Estimated by a model fitted to DFT

tetragonal SrTiO3 [I4/mcm], Mg on Ti's site next to Zr on Ti's site | ML-DFT-HSE06 (remark: shallow levels aren't counted) | transition level above valence band (+1/0): 0.44 eV
2H-tungsten diselenide [#194], Ta-Sn pair (TaW–SnW) | estimated DFT-HSE06 (remark: shallow levels aren't counted) | transition level above valence band (-2/-3): 1.13 eV
fluorite calcium fluoride, W-Lu pair (WCa–LuCa) | surrogate DFT-HSE06 (remark: shallow levels aren't counted) | transition level above valence band (+2/+1): 6.27 eV
beta-Ga2O3 [C2/m], Mg on Ga's site next to P on O's site | ML-estimated DFT-HSE06 (remark: shallow levels aren't counted) | transition level above valence band (+4/+2): 1.84 eV
Si2N2O [Cmc21], N on Si's site next to Sn on Si's site | estimated DFT-HSE06 (remark: shallow levels aren't counted) | transition level above valence band (0/-1): 3.03 eV
α-stannous oxide [#129], Li-Ag pair (LiSn–AgSn) | ML-estimated DFT-HSE06 (remark: shallow levels aren't counted) | transition level above valence band (0/-1): 0.37 eV
monoclinic zirconium dioxide [#14], Si-Hf pair (SiO–HfZr) | ML-DFT-HSE06 (remark: shallow levels aren't counted) | transition level above valence band (-1/-2): 3.31 eV
hexagonal germania, vacancy-Ti pair (VGe–TiGe) | surrogate DFT-HSE06 (remark: shallow levels aren't counted) | transition level above valence band (-2/-4): 4.72 eV
indium(III) phosphide (InP), vacancy-Ag pair (VIn–AgIn) | ML-predicted DFT-HSE06 (remark: shallow levels aren't counted) | transition level above valence band (+1/0): 0.08 eV
IGZO (InGaZnO4) [#10], Ti-Ga pair (TiIn–GaO), an ordered alloy | ML-estimated DFT-HSE06 (remark: shallow levels aren't counted) | transition level above valence band (+4/+2): 1.43 eV
rhombohedral LAO, vacancy-Cd pair (VAl–CdAl) | surrogate DFT-HSE06 (remark: shallow levels aren't counted) | transition level above valence band (+1/0): 0.85 eV
4H-silicon carbide, N-Al pair (N_{i}–Al_{Si}) | estimated DFT-HSE06 (remark: shallow levels aren't counted) | transition level above valence band (-1/-2): 2.65 eV
ferroelectric orthorhombic hafnia, Ni-Mg pair (Ni_{i}–Mg_{Hf}) | estimated DFT-HSE06 (remark: shallow levels aren't counted) | transition level above valence band (+1/0): 1.8 eV
magnesia (MgO), Ti-Ag pair (TiMg–AgMg) | ML-DFT-HSE06 (remark: shallow levels aren't counted) | transition level above valence band (0/-1): 5.39 eV
C-type yttria, Co-Al pair (Co_{i}–Al_{Y}) | estimated DFT-HSE06 (remark: shallow levels aren't counted) | transition level above valence band (-1/-2): 5.5 eV
low quartz (silicon dioxide), Zn-S pair (ZnSi–SO) | estimated DFT-HSE06 (remark: shallow levels aren't counted) | transition level above valence band (+1/0): 2.26 eV
alpha-aluminum oxide [#167], Mn-F pair (MnAl–FO) | surrogate DFT-HSE06 (remark: shallow levels aren't counted) | transition level above valence band (+2/+1): 1.68 eV
2H-tungsten disulphide [#194], Nb-Al pair (NbW–AlW) | ML-predicted DFT-HSE06 (remark: shallow levels aren't counted) | transition level above valence band (-3/-4): 1.51 eV
germanium (Ge), K-Fe pair (K_{i}–Fe_{i}) | estimated DFT-HSE06 (remark: shallow levels aren't counted) | transition level above valence band (+2/+1): 0.21 eV
silicon (Si), F-F pair (F_{i}–F_{Si}) | estimated DFT-HSE06 (remark: shallow levels aren't counted) | transition level above valence band (+2/+1): 0.7 eV
hexagonal boron nitride, Se-Ge pair (SeN–GeB) | estimated DFT-HSE06 (remark: shallow levels aren't counted) | transition level above valence band (+2/+1): 1.56 eV
β-Si3N4 [P63/m], C on N's site next to interstitial Li | ML-predicted DFT-HSE06 (remark: shallow levels aren't counted) | transition level above valence band (+2/+1): 0.38 eV
HZO (HfZrO4) [#7], vacancy-Al pair (VZr–AlHf), an ordered alloy | ML-estimated DFT-HSE06 (remark: shallow levels aren't counted) | transition level above valence band (-1/-3): 1.87 eV
bixbyite In2O3 [Ia-3], Ca on In's site next to Sn on In's site | surrogate DFT-HSE06 (remark: shallow levels aren't counted) | transition level above valence band (+1/0): 0.36 eV
zincblende SiGe, K-F pair (KSi–FSi), an ordered alloy | ML-DFT-HSE06 (remark: shallow levels aren't counted) | transition level above valence band (0/-1): 0.79 eV
anatase TiO2 [I41/amd], Al on Ti's site next to interstitial Li | ML-estimated DFT-HSE06 (remark: shallow levels aren't counted) | transition level above valence band (+1/0): 0.68 eV
aluminum nitride (AlN), C-B pair (C_{i}–B_{Al}) | ML-estimated DFT-HSE06 (remark: shallow levels aren't counted) | transition level above valence band (0/-1): 3.91 eV
ceria (CeO2) [Fm-3m], B on Ce's site next to F on O's site | estimated DFT-HSE06 (remark: shallow levels aren't counted) | transition level above valence band (+3/+2): 0.46 eV
hexagonal lanthana [#164], P-C pair (PLa–CLa) | estimated DFT-HSE06 (remark: shallow levels aren't counted) | transition level above valence band (+6/+5): 0.07 eV
gallium(III) arsenide (GaAs), Co-Cu pair (Co_{i}–Cu_{Ga}) | estimated DFT-HSE06 (remark: shallow levels aren't counted) | transition level above valence band (0/-1): 0.23 eV
hafnon (hafnium orthosilicate), Sr-Al pair (SrHf–AlSi) | surrogate DFT-HSE06 (remark: shallow levels aren't counted) | transition level above valence band (-2/-3): 1.79 eV
gallium(III) nitride (GaN), F-C pair (F_{i}–C_{N}) | estimated DFT-HSE06 (remark: shallow levels aren't counted) | transition level above valence band (0/-1): 1.82 eV